Machine-learning estimates, not calculations

At the estimated DFT-HSE06 level, the (As_O + Nb_Hf) complex in ferroelectric orthorhombic hafnium oxide (remark: shallow levels aren't counted) shows a (−/2−) double acceptor level below the conduction band of 1.41 eV.
At the ML-predicted DFT-HSE06 level, the (Li_Sr + Zr_Ti) complex in tetragonal strontium titanate in #140 (remark: shallow levels aren't counted) shows a (+/−) transition level below the conduction band of 2.94 eV.
According to estimated DFT-HSE06, the (Al_Mo + Va_S) complex in 2H-molybdenum disulfide in #194 (remark: shallow levels aren't counted) has a (0/−) acceptor level below the conduction band of 1.36 eV.
At the ML-predicted DFT-HSE06 level, Si on Ga's site next to interstitial Cu in β-Ga2O3 in C2/m (remark: shallow levels aren't counted) shows a (2+/0) transition level below the conduction band of 0.48 eV.
According to surrogate DFT-HSE06, the (N_Si + Li_i) complex in 4H-silicon carbide (remark: shallow levels aren't counted) has a (+/0) donor level below the conduction band of 1.55 eV.
According to estimated DFT-HSE06, Zr on Ga's site next to a vacancy of Zn in InGaZnO4 in P2/m (an ordered alloy) (remark: shallow levels aren't counted) has a (2+/+) double donor level below the conduction band of 2.31 eV.
At the ML-estimated DFT-HSE06 level, Zn on Si's site next to a vacancy of Si in alpha-quartz SiO2 in P3221 (remark: shallow levels aren't counted) shows a (−/2−) double acceptor level below the conduction band of 4.43 eV.
At the estimated DFT-HSE06 level, the (Fe_Ga + C_i) complex in wurtzite gallium nitride in #186 (remark: shallow levels aren't counted) shows a (0/−) acceptor level below the conduction band of 0.63 eV.
According to estimated DFT-HSE06, the (Sn_Al + Sr_Al) complex in θ-alumina in #12 (remark: shallow levels aren't counted) has a (0/2−) transition level below the conduction band of 1.08 eV.
According to estimated DFT-HSE06, Mg on Sn's site next to Na on Sn's site in rutile SnO2 in P42/mnm (remark: shallow levels aren't counted) has a (3−/4−) transition level below the conduction band of 0.43 eV.
At the ML-DFT-HSE06 level, the (Cu_i + Cu_i) complex in carbon in #227 (remark: shallow levels aren't counted) shows a (+/0) donor level below the conduction band of 3.03 eV.
According to ML-predicted DFT-HSE06, the (Cd_Al + Va_Al) complex in wurtzite aluminum nitride in #186 (remark: shallow levels aren't counted) has a (−/2−) double acceptor level below the conduction band of 3.24 eV.
According to ML-DFT-HSE06, the (Be_Y + Nb_Y) complex in cubic yttrium oxide in #206 (remark: shallow levels aren't counted) has a (2+/+) double donor level below the conduction band of 4.88 eV.
At the estimated DFT-HSE06 level, Ba on In's site next to Si on In's site in zinc-blende InP in F-43m (remark: shallow levels aren't counted) shows a (+/0) donor level below the conduction band of 1.19 eV.
At the estimated DFT-HSE06 level, the (Sc_Zr + Ta_Zr) complex in HZO in #7 (alloy with ordered site occupancy) (remark: shallow levels aren't counted) shows a (0/−) acceptor level below the conduction band of 0.7 eV.
At the ML-predicted DFT-HSE06 level, the (C_W + W_Se) complex in 2H-tungsten diselenide in #194 (remark: shallow levels aren't counted) shows a (0/−) acceptor level below the conduction band of 0.98 eV.